Estimates from a network trained on simulations for known or invented materials:

At the ML-DFT (r2SCAN) level, Ga(TeO4)F (P-1, triclinic) (300 K) shows a κL at 100 nm grain size of 4 W/mK.
According to ML-DFT (r2SCAN), Nb2Pd(20-1) surface (C2/m, monoclinic) has an average surface stress (fxx + fyy)/2 (positive in tension) of 2.3 N/m.
According to ML-DFT (r2SCAN), ZnBAlSe4 (I-4) has a vibrational contribution to the free energy at 298 K of -2 meV atom⁻¹.
According to ML-DFT (r2SCAN), WIr7 (Fm-3m, cubic) has a net magnetization of 0.00 Bohr magnetons per atom.
At the ML-r2SCAN+rVV10 level, zinc-blende BN(110) with a cubic Ir(111) overlayer shows a shortest nearest-neighbor distance across the interface of 2.1 Å.
According to ML-r2SCAN shifted to the HSE06 gap, BaMgZnF6 (P-31c, trigonal) has a predicted E_onset − Eg of 0.99 eV.
According to ML-r2SCAN shifted to the HSE06 gap, Nd3MnAlS7 (Fddd) has a theoretical maximum power conversion efficiency of a 0.5 μm thick solar cell from direct absorption of 4 %.
At the ML-DFT (r2SCAN) level, YO2Ga2 (I4/mmm, tetragonal) shows a high-frequency edge of the phonon DOS of 650 cm⁻¹.
According to ML-r2SCAN+U, AlBiCoIrO6 (Pc) has a zero-point energy (ZPE) of 66 meV atom⁻¹.
According to ML-r2SCAN+rVV10 shifted to the HSE06 gap, C14H12Cl2HgN2O4 (C2/c) has a direct absorption coefficient at 589 nm of 0 per μm.
At the ML-DFT (r2SCAN) level, TiCrRhGa (F-43m, cubic) shows an imaginary part of the interband dielectric function at 1.25 eV of 16.
According to ML-r2SCAN shifted to the HSE06 gap, KIn2F7 (Cmmm, orthorhombic) has a birefringence at 589 nm of 0.010.
At the ML-DFT (r2SCAN) level, Ir6GeO2 (Immm, orthorhombic) shows an imaginary part of the dielectric constant at a wavelength of 633 nm of 24.
At the ML-DFT (r2SCAN) level, SiMg (P4/nmm, tetragonal) shows a root mean square (RMS) electron velocity on the Fermi surface of 10 ×10⁵ m/s.
According to ML-DFT (r2SCAN), Tl3CoF6 (R-3m, rhombohedral) has a density ρ of 7.4 g/cm3.
At the ML-r2SCAN+rVV10 level, Ba2GeSe3 (P-3m1) (at 300 K) shows a cutoff frequency for 90% of the phonon heat transport of 126 cm⁻¹.